Task: estimate the ML-DFT-r2SCAN result for La$_{2}$Sc$_{3}$Al$_{3}$Zn$_{4}$Pd$_{3}$ (space group #147).
Answer: bulk modulus B 84 GPa

Task: estimate the ML-DFT-r2SCAN result for Na2MoSe2S (space group C2/m).
Answer: hole eff. mass 1.96 m₀